About these data: all values are estimated by a machine-learned model of the named method and are neither calculated nor measured. Some random noise has been added.

Modelling the nearest-neighbour configuration of Na on the Si sublattice and one S atom in place of a host Si atom in Si with estimated HSE06, one finds that the binding energy (drop in energy from two distant neutral defects to one neutral pair) is 3.01 eV.
Entry for a vacancy with one Be and one P on neighbouring lattice sites in germanium: estimated HSE06 total binding energy (fully separated minus clustered, neutral charge states throughout) = 2.11 eV.
We report the estimated HSE06 neutral-interstitial binding energy for the vacancy-dopant cluster Ga3V in silicon after capturing an extra Sc atom between lattice sites as 2.1 eV.
Here the binding energy (drop in energy from two distant neutral defects to one neutral pair) for substitutional Ru on the Ge site paired with an extra Cl atom between lattice sites at nearest-neighbour distance in Ge is given by estimated HSE06 as 0.8 eV.
Density functional theory with estimated HSE06 puts the trapping energy (energy released when the neutral cluster binds one more neutral interstitial) for an extra Cu atom between lattice sites held at a monovacancy with one Si substituted in its first shell in Ge at about 4.0 eV.
Turning to a vacancy with three Zn and one Te on neighbouring lattice sites in silicon, the estimated HSE06 full dissociation energy (cost of separating the cluster into a vacancy and individual dopants, all neutral) amounts to 8.4 eV.
Our estimated HSE06 estimate of the total binding energy (fully separated minus clustered, neutral charge states throughout) for the vacancy-centred Be2GaV cluster in germanium is 2.1 eV.
As for the first-neighbour pair formed by interstitial Zn and the H interstitial in germanium, the pair binding energy (energy of the isolated neutral defects minus that of the neutral pair) with estimated HSE06 comes out at 1.4 eV.
For one Sc atom in an interstitial position adjacent to one F atom in place of a host Si atom in SiGe, ordered as zinc blende (the real alloy is random), we find the estimated HSE06 neutral-pair binding energy to be about 3.0 eV.
